These calculated values have been blurred a little, so none is exact.

For the E_v(MoTeS) - E_v(BN) of BN on MoTeS (remark: this method failed a lab check: barrier for holes), approximate r2SCAN+rVV10 with HSE06 band edges yields 0.5 eV.
The approximate r2SCAN+rVV10 with HSE06 band edges result for the E_v(HfNCl) - E_v(SnSe₂) of a bilayer with SnSe₂ on top of HfNCl (remark: this method failed a lab check: barrier for holes) is about -0.87 eV.
With exchange and correlation described by approximate r2SCAN+rVV10 with HSE06 band edges, the E_v(InSe) - E_v(GeS) for a bilayer with GeS on top of InSe (remark: this method failed a lab check: barrier for holes) is -0.80 eV.
If approximate r2SCAN+rVV10 with HSE06 band edges is used for a bilayer with W₀.₅Mo₀.₅Te₂ on top of ZrS₂ (remark: unreliable, as it has next to no gap; this method failed a lab check: barrier for holes), the resulting E_v(ZrS₂) - E_v(Mo₀.₅W₀.₅Te₂) is -1.79 eV.
Question: For a bilayer with GaSe on top of W₀.₇₅Mo₀.₂₅S₂ (remark: this method failed a lab check: barrier for holes), what is the E_v(Mo₀.₂₅W₀.₇₅S₂) - E_v(GaSe) in approximate r2SCAN+rVV10 with HSE06 band edges? Answer: 0.11 eV.
